Learned estimates of DFT results for known or invented materials (not calculations)

We ran ML-HSE06 on Cs4MoO5 (I4/m) and found that its electronic dielectric constant is 3.25.
When Rb2K2ZrPo4 (P23, #195) is calculated with ML-r²SCAN, the ε_elec from r2SCAN is 4.43.
We ran ML-r²SCANh on La2MoO6 (C2/c, #15) and found that its electronic dielectric constant is 4.19.
When ordered Cs2Li2ZnGaSe2.5S1.5 (P2, #3) is calculated with ML-r²SCAN, the ε_elec from r2SCAN is 4.51.
We ran ML-r²SCAN+U and HSE06 on Tb2Te4O11 (P2/c) and found that its electronic dielectric constant is 4.10.
When TeSeO4 (P42/n) is calculated with ML-r²SCAN, the ε_elec from r2SCAN is 4.30.
When Ge4CO6 (F-43m) is calculated with ML-r²SCAN, the electronic dielectric constant is 3.11.
We ran ML-HSE06 on FeZrAsO6 (P42nm, #102) and found that its electronic dielectric constant is 4.71.